Learned estimates of DFT results:

InAlP$_{2}$(110)–HfH$_{2}$ interface by ML-r²SCAN -> specific interface energy γ$_{i}$ 0.8 J m-2
H-terminated diamond(111)–V$_{3}$Sn interface by ML-r²SCAN -> specific interface energy γ$_{i}$ 0.6 J m-2
AlN(10-10)–ScRh$_{3}$ interface by ML-r²SCAN -> specific interface energy γ$_{i}$ 1.6 J m-2
NbSi2 on diamond(001) by ML-r²SCAN -> specific interface energy γ$_{i}$ 4.4 J m-2
InAs(001)–VN interface by ML-r²SCAN -> specific interface energy γ$_{i}$ 0.9 J m-2
Nb3Ge on ZnO(10-10) by ML-r²SCAN -> specific interface energy γ$_{i}$ 0.2 J m-2
BP(001)–Ti$_{2}$AlN interface by ML-r²SCAN -> specific interface energy γ$_{i}$ -0.2 J m-2
InP(001)–TaGe$_{2}$ interface by ML-r²SCAN -> specific interface energy γ$_{i}$ 1.1 J m-2
InAs(001)–YB$_{12}$ interface by ML-r²SCAN -> specific interface energy γ$_{i}$ 1.6 J m-2
ZnTe(001)–Zr$_{6}$FeAl$_{2}$ interface by ML-r²SCAN -> specific interface energy γ$_{i}$ 0.0 J m-2
4H-SiC(0001)–Ti$_{2}$N interface by ML-r²SCAN -> specific interface energy γ$_{i}$ 1.7 J m-2
6H-SiC(000-1)–Ca$_{5}$Si$_{3}$ interface by ML-r²SCAN -> specific interface energy γ$_{i}$ 1.6 J m-2